Surrogate-model predictions

Task: estimate the estimated r2SCAN+rVV10 result for the V8N (100)/Nd2O2Se (0001) interface (remark: this method failed a lab check: work of separation).
Answer: work per unit area to separate the interface into two free surfaces 2.2 J/m2